Estimated by a model fitted to DFT

{"formula": "Pm-3m ScAl3(111) on P63/mmc MoSe2(0001)", "xc": "ML-estimated r2SCAN+rVV10", "remark": "this method failed a lab check: work of separation", "work of interfacial separation [J m-2]": 0.61}
{"formula": "tetragonal Nb3Si2(100)/tetragonal BaWO4(101) interface", "xc": "ML-estimated r2SCAN+rVV10", "remark": "this method failed a lab check: work of separation", "work of interfacial separation [J m-2]": 1.3}
{"formula": "Pm-3m LuPd(110) on Fm-3m TiN(100)", "xc": "ML-estimated r2SCAN+rVV10", "work of interfacial separation [J m-2]": 1.81}
{"formula": "Im-3m Ta(110) on P-3m1 SrMg2N2(10-11)", "xc": "ML-estimated r2SCAN+rVV10", "remark": "this method failed a lab check: work of separation", "work of interfacial separation [J m-2]": 1.4}